C16H11N4O3Re (P-1), C_i / ML-r²SCAN with HSE06 band edges (remark: further charges may be stable) / trap level Et − Ev (0/+) 1.12 eV
C4H10N16O8 (P-1), V_O / ML-DD-RSH-CAM (remark: further charges may be stable) / trap level Et − Ev (0/+) 1.41 eV